# Values estimated by a neural network for known or invented materials

Calculations on the (02-21) surface of CuC5 [R-3m] with an ML model of the study of adsorption in HSE06+D4 (starting from r²SCAN's structures) yield a CO adsorption energy (HSE06+D4) of -0.98 eV. With ML-DFT-r2SCAN, we obtain for CaScSn2 [Amm2] a formation energy of -0.64 eV atom⁻¹. Calculations on Ca4Ta2TiBe5W2N14 [Cmm2] with ML-r²SCANh yield a low-frequency dielectric constant of 16.7. With ML-HSE06+SOC, we obtain for Si0.15625Ge0.84375/Ge0.9375Sn0.0625 on Si0.375Ge0.625(001) (remark: this method failed a lab check) a valence band step from Ge₀.₉₃₇₅Sn₀.₀₆₂₅ to Si₀.₁₅₆₂₅Ge₀.₈₄₃₇₅ of -0.30 eV. With ML-r²SCAN+rVV10 with HSE06 band edges, we obtain for a R3̄ CaMgC₂O₆(213̄4)/Pnnm ScTe(010) junction a valence band step from ScTe to CaMgC₂O₆ of -4.83 eV. Calculations on niobium at the iridium position (NbIr) in Zn₂RhIr₃S₈ (zinc rhodium iridium sulfide) [P4̄3m] with ML-DFT-HSE06 (remark: further charges may be stable) yield a trap level E_t − E_v (0/-) of 1.68 eV. With ML-DFT-r2SCAN, we obtain for Mg₃Sc₃Ti₅Mn₂Fe₂ [P4/nmm] a plasma frequency ω_p of 2.29 eV. Calculations on a neutral As vacancy in DyTaAs2 [Pnma] (As-rich) with ML-DFT-r2SCAN yield a formation energy of 3.42 eV.